Calculated results with some random noise added

Formula  System  Theory  Transition level above valence band (-1/-2) [eV]
monoclinic HfO2  vacant O site paired with a W-on-Hf substitution (VO–WHf)  approximate HSE06  5.02